Output of a DFT surrogate (not first-principles results).

Formula	Symmetry	Functional	Interband part of Im ε(ω) at a photon energy of 1.25 eV
La15Sn3Ge5Pd10	P63mc	ML-r2SCAN	26.2
Ag3 Ga1 Y1	Cm, #8	ML-r2SCAN	33.3
Ir1 Mg1 Rh1 Si2	I-4m2, #119	ML-r2SCAN	21.3
Ba2 Ga4 Mg5	P2/m, #10	ML-r2SCAN	26.8
Hf5 Mo1 Zn4	P4/mmm, #123	ML-r2SCAN	24.2
Ag12 Cu4 La9 Sn2	C2/m, #12	ML-r2SCAN	30.6
Br5 Cu2 Os1	Cmcm, #63	ML-r²SCAN+rVV10	1.95
Np1 P1	Fm-3m, #225	ML-r2SCAN	9.8